HfTiMn$_3$Bi$_3$F$_{22}$ (Imm2) was studied in ML-HSE06, where its below-gap reflectance equals 0.0536.
I-43d Sc$_4$C$_3$(100) on top of Pm-3m PbTiO$_3$(100) was studied in ML-r2SCAN+rVV10, where its potential step due to the interface dipole equals -1.06 eV.
Within ML-r²SCAN, ZrTiIr$_2$Sb$_2$ (zirconium titanium iridium antimonide) (Pm) is found to have a density of 10.5 g/cc.
Within ML-r²SCAN, RhIn6Ge2 (P-62m) is found to have an imaginary part of the interband dielectric function at 1 eV of 67.
CuPt$_7$ intermetallic (Fm-3m) was studied in ML-r²SCAN, where its shear wave velocity equals 1.95 km s⁻¹.
PbSc$_2$Br$_8$ (lead scandium bromide) (C2/m) was studied in ML-r2SCAN+SOC, where its conduction-band spin-splitting constant α equals 0.0000 eV Å.
Lu$_3$Zr$_3$Cu$_6$Rh intermetallic (C2/m) was studied in ML-r²SCAN, where its lowest Drude plasma frequency equals 2.31 eV.
Within ML-r²SCAN, SrInS$_2$ (strontium indium sulfide) (R3m) is found to have a largest longitudinal open-circuit electric field per unit uniaxial stress of 114 mV m/N.
TiGa$_7$Au$_8$ intermetallic (P-42$_1$m) was studied in ML-r²SCAN, where its absorption cross section per unit volume of a small sphere in water from 400 to 700 nm equals 11.2 μm²/μm³.
CaAu$_2$Y intermetallic (Fm-3m) was studied in ML-r²SCAN, where its imaginary part of the interband dielectric function at 0.5 eV equals 50.
Within ML-r²SCAN, GaScO$_3$ (gallium scandium oxide) (R32) is found to have an elastic constant C$_{12}$ of 180 GPa.
Cs(NH$_3$)$_2$NH$_2$ (C222$_1$) was studied in ML-r2SCAN+rVV10 shifted to the HSE06 gap, where its long-wavelength birefringence equals 0.059.
Within ML-r2SCAN+rVV10, V$_2$Cu$_2$IrO$_6$ (vanadium copper iridium oxide) (I4/mmm) is found to have a logarithmic derivative of the magnetic moment with respect to volume of 0.63.
Within ML-r²SCAN, Zn$_3$BiRhO$_6$ (zinc bismuth rhodium oxide) (R3m) (300 K) is found to have a lattice part of the thermal conductivity along c of 6.0 W m-1 K-1.
Li6Ta2O7 (P-1) was studied in ML-r2SCAN shifted to the HSE06 gap, where its long-wavelength birefringence equals 0.44.
Ba2Zn2O2SeS (P3m1) (at 300 K) was studied in ML-r²SCAN, where its Wigner coherence term as a percentage of total κ$_L$ equals 3.8.
Within ML-r²SCAN, Ca3Cu2Al2Si4 (P-3m1) is found to have a cohesive energy per atom with spin-orbit coupling (SOC) of 4.06 eV atom⁻¹.
Within ML-r2SCAN+rVV10, SnPrTlCl$_6$ (tin praseodymium thallium chloride) (P-31c) is found to have a hole effective mass in the ab plane of 1.37 m0.
KRbLaNpTe4 (P21/m) was studied in ML-r2SCAN+rVV10 shifted to the HSE06 gap, where its n(589 nm) equals 2.78.
Within ML-r2SCAN+rVV10, V(110) deposited on MoC(10−11) (tungsten carbide structure) is found to have a vertical distance across the interface of 1.86 Å.
Ti$_8$LiRh$_3$ intermetallic (P4/mmm) was studied in ML-r²SCAN, where its Pugh's ductility index (B/G) equals 1.93.
Within ML-r²SCAN, Rb3InBi2 (Ibam) is found to have an optical polarizability of 43.7 Å³ per formula unit.
Within ML-r²SCAN, Sr$_4$Ti$_6$Zn$_8$In intermetallic (P4/nmm) is found to have an atomic volume of 21.3 Å^3/atom.
Th3Co9BiRh3 (P3m1) was studied in ML-r²SCAN, where its wavelength of the reflectance dip equals 535 nm.
Within ML-r²SCAN, ScMg$_2$Co intermetallic (P4mm) is found to have an imaginary part of the interband dielectric function at 0.75 eV of 38.4.
TiSiP2W4 (P4/nmm) was studied in ML-r²SCAN, where its absorption cross section per unit volume of a small sphere in water from 700 to 1350 nm equals 4.05 μm²/μm³.
Within ML-r²SCAN, CaZn$_2$InAl intermetallic (I4mm) is found to have an imaginary part of the interband dielectric function at 2 eV of 20.4.
The (001) surface of LaIrIn4 (Pmma) was studied in ML-r²SCAN, where its isotropic surface stress f (tensile positive) equals 1.23 N/m.
Within ML-r²SCAN, Zn4Ta6O19 (I23) is found to have a hole polaron stabilization energy of 320 meV.
Nb2TaPt3 (Cmmm) was studied in ML-r²SCAN, where its elastic constant C$_{66}$ equals 133.3 GPa.
Within ML-r2SCAN+rVV10 and r2SCAN, ordered CsSe$_{0.75}$S$_{0.25}$ (P6$_3$mc) is found to have a maximum longitudinal piezoelectric stress coefficient of 0.07 C/m².
Within ML-HSE06, Ba$_6$ZrO$_8$ (barium zirconium oxide) (Fm-3m) is found to have an estimated SOC-corrected minimum direct gap of 3.94 eV.